Estimates for ideal, clean interfaces

At the surrogate r2SCAN+rVV10 level, cubic Rb<sub>2</sub>S(111) with a cubic BaMoO<sub>3</sub>(100) overlayer (remark: this method failed a lab check: work of separation) shows a work per unit area to separate the interface into two free surfaces of 0.5 J/m².
At the surrogate r2SCAN+rVV10 level, Sr(111) on a SrMoO<sub>3</sub>(110) substrate (remark: this method has passed no lab check, and failed one on pairs that react) shows a reversible work per unit area to separate the interface into two free surfaces of 1.55 J/m².
At the surrogate r2SCAN+rVV10 level, perovskite GdScO<sub>3</sub>(110) with a cubic SrPd<sub>2</sub>(111) overlayer (remark: this method failed a lab check: work of separation) shows a work per unit area to separate the interface into two free surfaces of 1.64 J/m².
According to surrogate r2SCAN+rVV10, P4/mmm CuAu(001) on P21/c TaON(11-1) (remark: this method failed a lab check: work of separation) has a work per unit area to separate the interface into two free surfaces of 2.01 J/m².
According to surrogate r2SCAN+rVV10, hexagonal CdS(11-20) with a Chevrel-phase Mo<sub>3</sub>Te<sub>4</sub>(01-12) overlayer (remark: this method failed a lab check: work of separation) has a work per unit area to separate the interface into two free surfaces of 0.31 J/m².
According to surrogate r2SCAN+rVV10, fcc Pt(110) with a cubic ZrRu(100) overlayer has a work per unit area to separate the interface into two free surfaces of 5.87 J/m².
According to surrogate r2SCAN+rVV10, Fm-3m HfN(100) on C2/m Lu2Si2O7(110) (remark: this method failed a lab check: work of separation) has a work per unit area to separate the interface into two free surfaces of 1.81 J/m².
According to surrogate r2SCAN+rVV10, Ga(010) on an Al-terminated Nb<sub>2</sub>AlC(0001) substrate (remark: this method has passed no lab check, and failed one on pairs that react) has a reversible work per unit area to separate the interface into two free surfaces of 2.35 J/m².
At the surrogate r2SCAN+rVV10 level, orthorhombic AuSn<sub>4</sub>(001) with a tetragonal NbP(101) overlayer shows a work per unit area to separate the interface into two free surfaces of 1.86 J/m².
According to surrogate r2SCAN+rVV10, orthorhombic AuSn<sub>4</sub>(001) with a cubic CoSi<sub>2</sub>(111) overlayer has a work per unit area to separate the interface into two free surfaces of 1.67 J/m².
At the surrogate r2SCAN+rVV10 level, orthorhombic Ge<sub>2</sub>ON<sub>2</sub>(110) with an orthorhombic ZrGe<sub>2</sub>(010) overlayer (remark: this method failed a lab check: work of separation) shows a work per unit area to separate the interface into two free surfaces of 2.77 J/m².
At the surrogate r2SCAN+rVV10 level, γ′-Cu<sub>3</sub>Al(021) with a tetragonal Hf<sub>3</sub>Si<sub>2</sub>(111) overlayer shows a work per unit area to separate the interface into two free surfaces of 3.15 J/m².
At the surrogate r2SCAN+rVV10 level, tetragonal FeNi(101) with a bcc Mo(111) overlayer shows a work per unit area to separate the interface into two free surfaces of 4.11 J/m².
At the surrogate r2SCAN+rVV10 level, tetragonal SrTiN<sub>2</sub>(001) with a monoclinic As<sub>2</sub>Te<sub>3</sub>(100) overlayer shows a work per unit area to separate the interface into two free surfaces of 0.37 J/m².
According to surrogate r2SCAN+rVV10, cubic NaCl(110) with a fcc Al(100) overlayer (remark: this method failed a lab check: work of separation) has a work per unit area to separate the interface into two free surfaces of 0.31 J/m².
At the surrogate r2SCAN+rVV10 level, fluorite-type HgF<sub>2</sub>(100) with an emplectite BiCuS<sub>2</sub>(001) overlayer shows a work per unit area to separate the interface into two free surfaces of 0.77 J/m².